1. Zn2GeSiN4 (I-4): ML-r2SCAN high-frequency dielectric constant ε$_∞$ 5.14
2. Cl$_2$CoO$_6$Ra$_2$Se$_2$ (Pnnm): ML-r2SCAN+U and HSE06 low-frequency dielectric constant 9.7
3. BV (Cmcm), (001) facet: ML-RPBE RPBE adsorption energy of N -1.93 eV
4. AlCu$_2$GaO$_4$ (P$\bar{3}$m1), nitrogen-on-oxygen substitution (N$_{\mathrm{O}}$), optimal growth conditions for forming the defect: ML-r2SCAN with HSE06 band edges (remark: further charges may be stable) formation energy for E$_F$ in the middle of the band gap 3.03 eV
5. junction between Si$_{1-x}$Ge$_x$ (x = 0.59375) and Si$_{0.15625}$Ge$_{0.78125}$Sn$_{0.0625}$ grown on Si(001): ML-HSE06+SOC (remark: this method failed a lab check) valence band offset ΔE$_v$ (positive if lower in the second layer) -0.40 eV
6. NASICON-type Hf$_2$O$_{12}$P$_3$Rb: ML-r2SCAN (remark: without LO-TO splitting) highest-frequency Γ mode without LO–TO splitting 1225 cm^-1
7. Sr2CuInO3S (P4/nmm), (100) surface, from the bulk band edges: ML-HSE06 ionization potential 3.93 eV
8. junction between AlAs$_{1-x}$Sb$_x$ (x = 0.5) and In$_{0.625}$Ga$_{0.375}$As$_{0.8125}$Sb$_{0.1875}$ grown on InAs(001): ML-HSE06+SOC (remark: this method failed a lab check) conduction band offset ΔE$_c$ (positive if lower in the first layer) -0.97 eV